Rough figures, taken from calculations and perturbed at random.

For a Hf–Mg defect pair (Hf(Al)–Mg(Al)) in wurtzite AlN (P6₃mc), the binding energy (positive if they attract) (between neutral defects) at the approximate DFT-HSE06 level of theory is about 4.32 eV.
If you need the hole barrier for a Pt(100) [Fm3̄m]/Cs₂P₃(111) [Fmmm] Schottky contact (remark: this method failed a lab check: a barrier's change between two metals on one substrate), approximate r²SCAN+rVV10 with HSE06 band edges gives 1.58 eV.
Turning to the junction between Ga₀.₁₈₇₅In₀.₈₁₂₅P and Al₀.₄₃₇₅In₀.₅₆₂₅As (substrate: InP(001)), the approximate HSE06+SOC electron barrier from the first layer into the second amounts to about 0.4 eV.
In the approximate DFT-r2SCAN description of S on C's site next to Si on C's site in 4H-SiC (P63mc), the transition level above valence band (+2/+1) is 2.18 eV.
This section concerns N on O's site in hexagonal La2O3 (P-3m1), whose metastable transition level above valence band (+1/0) in approximate DFT-HSE06 is about 1.89 eV.
The approximate r²SCAN+rVV10 with HSE06 band edges prediction for the hole barrier of a Nb(100) contact to PtS₂ monolayer (remark: the sheet didn't stay whole; this method failed a lab check: a barrier's change between two contacts, against spectra) is 0.6 eV.
For the segregation energy (from the interior of In0.5Al0.5P) for Zn substituting for Al, Ga or In at the In₀.₅Al₀.₅P/In₀.₅Ga₀.₅P(001) interface (1.55 x 10^14 cm^-2), the approximate DFT-r2SCAN value is about -0.1 eV.
For As-doped hcp-Co at 650 K, we find the approximate DFT-r2SCAN free energy of segregation to grain boundaries to be about 0.16 eV.
System: an In–O defect pair (In(Ga)–Oᵢ) in beta-Ga₂O₃; functional: approximate PBE0; binding energy (positive if they attract) (In_Ga(0) + O_i(-2) → In_Ga–O_i(-2)): 0.63 eV.
This section concerns C on O's site next to C on O's site in α-Al2O3 (R-3c) (remark: a level of C_O–C_O may be missing), whose binding energy (positive if they attract) (C_O(0) + C_O(+1) → C_O–C_O(+1)) in approximate PBE0 is about 5.1 eV.
Going by approximate r²SCAN+rVV10 with HSE06 band edges, the valence offset (film less substrate) for I4/mmm Sr2TiO4(001) on Fm-3m MgO(100) should be about 0.28 eV.
